{"compound": "melt-quenched amorphous tin-gallium (74 at.% Sn and 26 at.% Ga)", "method": "ML-r2SCAN+rVV10", "remark": "a learned potential made the glass", "tensile modulus [GPa]": 48.5}
{"compound": "Ni/ZnO(000-1)", "method": "ML-r2SCAN meta-GGA", "specific interfacial energy [J m-2]": 1.80}
{"compound": "P6322 CaTa4O11(10-12) on P42/mnm GeO2(100)", "method": "ML-r2SCAN+rVV10 with HSE06 band edges", "valence band offset ΔE_v (positive if lower in the substrate) [eV]": 0.58}
{"compound": "Gd(SO4)I", "space_group": "#14", "system": "at a temperature of 300 K", "method": "ML-r2SCAN meta-GGA", "k_L (no isotope scattering) [W/(m·K)]": 0.95}
{"compound": "amorphous Ta0.7Sc0.3O2.2 on Si", "method": "ML-r2SCAN with hybrid band edges", "remark": "a learned potential made the glass; this method failed a lab check", "conduction band offset ΔE_c (positive if lower in the semiconductor) [eV]": 0.83}
{"compound": "Zn3In2Te6", "space_group": "Cm", "method": "ML-r2SCAN meta-GGA", "average electron effective mass [m₀]": 0.159}
{"compound": "Pt2InAs2", "space_group": "#139", "method": "ML-r2SCAN meta-GGA", "plasma energy ħω_p [eV]": 5.26}
{"compound": "Mn3Pd4Sn", "space_group": "#139", "method": "ML-r2SCAN meta-GGA", "elastic shear modulus [GPa]": 52}
{"compound": "glassy antimony-tellurium-selenium-sulfur (20 at.% Sb, 9 at.% Te, 52 at.% Se and 19 at.% S)", "method": "an ML model of a learned potential", "density [g/cm^3]": 4.58}
{"compound": "melt-quenched amorphous copper-aluminum-phosphorus (56 at.% Cu, 34 at.% Al and 10 at.% P)", "method": "ML-r2SCAN meta-GGA", "remark": "a learned potential made the glass; the modulus is about 15% above a fully relaxed glass's", "tensile modulus [GPa]": 106}
{"compound": "PbS2O5", "space_group": "#14", "method": "ML-r2SCAN+rVV10", "bulk modulus B [GPa]": 37.6}
{"compound": "Ca4Zn2Ga2NiPd", "space_group": "#65", "method": "ML-r2SCAN meta-GGA", "plasma energy ħω_p [eV]": 3.78}
{"compound": "SrF2(111) [Fm-3m]/LaCuOSe(102) [P4/nmm] interface", "method": "ML-r2SCAN+rVV10", "remark": "this method failed a lab check", "work of interfacial separation [J m-2]": 0.65}
{"compound": "Zr5Fe3As3", "space_group": "#189", "method": "ML-r2SCAN meta-GGA", "plasma energy ħω_p [eV]": 1.81}
{"compound": "chlorine in palladium at 700 K", "method": "ML-r2SCAN meta-GGA", "free energy of grain boundary segregation [eV]": -0.84}
{"compound": "1L MoS2/Re(0001) interface", "method": "ML-r2SCAN+rVV10 with HSE06 band edges", "remark": "this method failed a lab check", "n-type Schottky barrier height [eV]": 0.60}